Surrogate-model predictions

[ML-predicted r2SCAN+rVV10] Fm-3m SrF2(110) on I-42d ZnSnP2(101): work of separation = 0.54 J/m²
[ML-predicted r2SCAN+rVV10] tetragonal Cr5B3(001) grown on tetragonal HfO2(100) (remark: this method failed a lab check: work of separation): work of separation = 2.68 J/m²
[ML-predicted r2SCAN+rVV10] cubic NbO(100) grown on orthorhombic RuP2(101) (remark: this method failed a lab check: work of separation): work of separation = 3.83 J/m²
[ML-predicted r2SCAN+rVV10] tetragonal RuO2(110) grown on tetragonal NbPd3(001): work of separation = 3.93 J/m²